* La4TiO5 [R-3m]: ML-GGA-PBEsol Young's modulus 175 GPa
* Tl4Zr5C4 [P-3m1]: ML-r²SCAN wavelength (dip in reflectance) 470 nm
* CrAl4Te8 [P63/mmc], neutral Te vacancy, Te-rich: ML-r²SCAN change of net moment 0.4 μB
* LiTlNiF6 [P42nm]: ML-r²SCAN+U electron density of states mass 0.6 m_e
* C4H16Cl4CuS2O2 [C2/c]: ML-r²SCAN+rVV10 shifted to the HSE06 gap onset of direct absorption at 1 per μm 3.2 eV
* InY2Se4Cl [C2/m], 300 K: ML-r²SCAN+rVV10 frequency below which heat is carried (50%) 41 cm-1
* Au(111) (Fm-3m)/Tb2O2Te(102) (I4/mmm) contact: ML-r²SCAN+rVV10 with HSE06 band edges (remark: this method failed a lab check; 4f levels left out) hole barrier 0.5 eV
* C20H32O6 [C2]: ML-r²SCAN+U vibrational free energy (100 K) 207 meV/atom